Q: What does ML-r²SCAN+rVV10 with HSE06 band edges give for I4/mcm Zr2Ni(101) on I4/mmm K2MgH4(001), fit 2 (remark: this method failed a lab check)?
A: The electron barrier is 1.0 eV.

Q: What does ML-r²SCAN with HSE06's shift give for a-Si₅Sb₅₅S₄₀ (at.%) (remark: a learned potential made the glass; this method failed a lab check)?
A: The estimated Tauc gap is 0.6 eV.

Q: What does ML-HSE06 + SOC give for the InAlP (In fraction 0.125)/Ge heterojunction on a (110) Ge substrate (remark: this method failed a lab check)?
A: The hole barrier from the first layer into the second is -1.5 eV.

Task: estimate the ML-DFT (r2SCAN) result for a dilute Zn solute in W (space group Im-3m).
Answer: heat of solution from its element 1.2 eV

Q: What does ML-r²SCAN+U give for V₂Sb(PO₄)₃ (space group C2/c, #15)?
A: The bulk modulus is 102 GPa.

Q: What does ML-DFT (r2SCAN) give for a dilute Al dopant in Ta (elemental tantalum) (space group Im3̄m, #229)?
A: The heat of solution from its element is -0.4 eV.

Q: What does ML-DFT (r2SCAN) give for YNiIrAs₂ (space group P4/nmm, #129)?
A: The plasma frequency is 3.7 eV.

Q: What does an ML model of the study of adsorption in HSE06+D4 (starting from r²SCAN+rVV10's structures) give for the ordered RbBaSb₀.₅P₀.₅ (101̄5) surface (space group P6̄m2, #187)?
A: The adsorption energy of O by HSE06+D4 is -0.5 eV.

Task: estimate the ML model of the study of adsorption in HSE06+D4 (starting from r²SCAN's structures) result for the Cd₆In₃CuAg₄S₁₃ (101) surface (space group I4̄2m, #121).
Answer: adsorption energy of CO by HSE06+D4 -0.6 eV

Task: estimate the ML-r²SCAN+rVV10 with HSE06 band edges result for Sn(101)/single-layer WSSe (S side down) (remark: this method failed a lab check).
Answer: electron barrier 0.5 eV

Task: estimate the ML-r²SCAN+rVV10 with HSE06 band edges result for the tetragonal FeNi(100)/cubic ZrO₂(111) interface (remark: this method failed a lab check).
Answer: electron barrier 1.2 eV

Q: What does ML-DFT (r2SCAN) give for SrCrO₄ (strontium chromate(VI)) (space group P31c, #159)?
A: The electronic permittivity by r2SCAN is 3.3.

Task: estimate the ML-r²SCAN+rVV10 result for orthorhombic CoB(110) on a cubic PbS(110) substrate (remark: this method failed a lab check).
Answer: work of separation 1.7 J/m²

Q: What does ML-r²SCAN with HSE06's shift give for amorphous Si85Na15 oxynitride with 32% N (remark: a learned potential made the glass; this method failed a lab check)?
A: The estimated Tauc gap is 5.4 eV.

Task: estimate the ML-HSE06 + SOC result for the In₀.₅₆₂₅Al₀.₃₁₂₅Ga₀.₁₂₅As/Al₀.₅Ga₀.₅As₀.₇₅P₀.₂₅ heterojunction on a (001) GaP substrate (remark: this method failed a lab check).
Answer: electron barrier from the first layer into the second 0.3 eV

Task: estimate the ML-hybrid DFT (HSE06) result for Zr₂PbO₆ (space group C2, #5).
Answer: static dielectric constant 24

Task: estimate the ML model of a dielectric-dependent hybrid + SOC result for the SrHf₀.₇₅Sn₀.₂₅O₃/Ba₀.₅Pb₀.₅Zr₀.₇₅Ge₀.₂₅O₃ heterojunction on a (001) SrHfO₃ substrate (remark: this method failed a lab check).
Answer: hole barrier from the first layer into the second -1.0 eV

Task: estimate the ML-DFT (r2SCAN) result for the crystalline Cd₃Nb/amorphous HfSiO₄ interface (remark: a learned potential made the glass; this method failed a lab check).
Answer: effective work function 4.1 eV

Q: What does ML-r²SCAN with HSE06 band edges give for a ScPd/InAlP₂(110) Schottky contact (remark: this method failed a lab check)?
A: The electron barrier is 0.9 eV.

Task: estimate the ML-DFT (r2SCAN) result for Ho₄CuCd (space group R3m, #160).
Answer: shear modulus 26 GPa

Task: estimate the ML-r²SCAN+rVV10 result for K₃AgAu₄I₆Br₂F₂₄ (space group P1̄, #2).
Answer: estimated band gap 1.3 eV

Task: estimate the ML-r²SCAN+rVV10 result for Nb₂CS₂/single-layer ZrSe₂.
Answer: unrelaxed work of separation 0.3 J/m²

Q: What does ML-r²SCAN+rVV10 give for amorphous Zn95Ta5 oxide (remark: a learned potential made the glass)?
A: The density is 5.8 g/cm³.

Q: What does ML-r²SCAN+rVV10 give for KCaSb (space group P4/nmm, #129)?
A: The hole mass is 4 m_e.

Q: What does ML-HSE06 + SOC give for the AlPSb (Sb fraction 0.125)/GaP heterojunction on a (110) Ge substrate (remark: this method failed a lab check)?
A: The hole barrier from the first layer into the second is -0.2 eV.

Q: What does ML-DFT (r2SCAN) give for Mn on amorphous ZrO2 (remark: a learned potential made the glass; this method failed a lab check)?
A: The effective work function is 4.2 eV.

Task: estimate the ML-RPBE result for the LiBa₃N (101̄0) surface (space group P6₃/mmc, #194).
Answer: adsorption energy of N by RPBE -0.4 eV

Q: What does ML-r²SCAN, quasi-harmonic to first order give for YRh₆B₄ (space group P6/mmm, #191)?
A: The mean linear thermal expansion at 300 K by r2SCAN is 7 10⁻⁶/K.

Q: What does ML-r²SCAN+rVV10 give for RuAl(110)/single-layer BiOI?
A: The unrelaxed work of separation is 0.7 J/m².

Q: What does ML-r²SCAN+rVV10 with HSE06 band edges give for P63mc AlN(11-20) on Pnma ZnAl2O4(101)?
A: The valence offset (film less substrate) is 1.2 eV.

Task: estimate the ML-r²SCAN+rVV10 result for the KScTe₂ (011̄8) surface (space group R3̄m, #166).
Answer: ionization energy 4.6 eV

Task: estimate the ML-r²SCAN+rVV10 result for a-Si₀.₇₃B₀.₂₇O₁.₇N₀.₁₁ (remark: a learned potential made the glass).
Answer: density 2.1 g/cm³